Estimated by a model fitted to DFT

α-Al2O3, substitutional Be on the Al sublattice paired with a Be_Al substitution by ML-predicted HSE06 (remark: shallow levels aren't counted) → position of the -1/-2 level above the VBM 2.05 eV
alpha-GaN, Mg on Ga's site next to Na on Ga's site by ML-estimated HSE06 (remark: shallow levels aren't counted) → ε(-1/-2) above the valence band maximum 1.03 eV
4H-SiC (P63mc), Mn on C's site next to P on Si's site by estimated HSE06 (remark: shallow levels aren't counted) → +1/0 ionization level above the VBM 1.52 eV
alpha-quartz SiO2 (P3221), S on O's site next to Te on O's site by ML-HSE06 (remark: shallow levels aren't counted) → ε(+1/0) above the valence band maximum 2.4 eV
diamond (C), Sb_C substitution paired with an extra, interstitial copper atom by surrogate HSE06 (remark: shallow levels aren't counted) → +1/0 ionization level above the VBM 2.85 eV
bixbyite In2O3 (Ia-3), Sr on In's site next to Zr on In's site by ML-HSE06 (remark: shallow levels aren't counted) → ε(+1/0) above the valence band maximum 0.33 eV
HfZrO4 (Pc), Zn at a Zr site beside Ta on the Hf site, an ordered alloy by ML-estimated HSE06 (remark: shallow levels aren't counted) → location of ε(-3/-5) above the valence band edge 5.39 eV
cubic Y2O3 (Ia-3), first-neighbour pair formed by an interstitial K atom and a single W atom replacing Y by ML-HSE06 (remark: shallow levels aren't counted) → 0/-1 ionization level above the VBM 4.89 eV
rutile TiO2, nearest-neighbour configuration of Ca on the Ti sublattice and the Mn_i defect by surrogate HSE06 (remark: shallow levels aren't counted) → ε(+2/+1) above the valence band maximum 1.31 eV
wurtzite AlN, substitutional As on the N site adjacent to Si at a site normally held by N by ML-predicted HSE06 (remark: shallow levels aren't counted) → transition level above valence band (+1/0) 2.71 eV
monoclinic HfO2 (P21/c), Si-on-Hf substitution paired with Ni at an interstitial site at nearest-neighbour distance by estimated HSE06 (remark: shallow levels aren't counted) → E(+1/0) − E_VBM 3.21 eV
hexagonal La2O3 (P-3m1), Al on La's site next to interstitial vanadium (V, which isn't a vacancy) by estimated HSE06 (remark: shallow levels aren't counted) → charge-state transition level (3+/2+) referenced to the VBM 2.95 eV
beta-Ga2O3 (C2/m), first-neighbour pair formed by one S atom in place of a host O atom and a single Be interstitial by ML-estimated HSE06 (remark: shallow levels aren't counted) → +6/+4 level relative to the VBM 0.73 eV
zinc-blende GaSb, complex of Cd replacing a Ga atom and Li substituting for Ga by ML-estimated HSE06 (remark: shallow levels aren't counted) → position of the -1/-2 level above the VBM 0.15 eV
monoclinic ZrO2 (P21/c), Lu_Zr-Li_i complex by ML-predicted HSE06 (remark: shallow levels aren't counted) → transition level above valence band (0/-1) 5.21 eV
bulk hexagonal BN, complex of nitrogen substituting for boron and tantalum on the boron site by ML-predicted HSE06 (remark: shallow levels aren't counted) → +1/0 charge-state transition energy above the VBM 2.85 eV
rock-salt MgO, substitutional silver on the magnesium sublattice paired with an extra, interstitial chlorine atom by surrogate HSE06 (remark: shallow levels aren't counted) → transition level above valence band (-1/-2) 4.74 eV
rutile SnO2, Mn on Sn's site next to a vacancy of Sn by ML-HSE06 (remark: shallow levels aren't counted) → +1/0 charge-state transition energy above the VBM 1.03 eV
c-Si, pair made of a substitutional S impurity and a vanadium interstitial by surrogate DFT-HSE06 (remark: shallow levels aren't counted) → (2+/1+) level relative to the valence band maximum 0.04 eV
SiGe, ordered as zinc blende (the real alloy is random), Hf_Ge-O_Si pair by estimated HSE06 (remark: shallow levels aren't counted) → transition level for +1/0 relative to the VBM 0.24 eV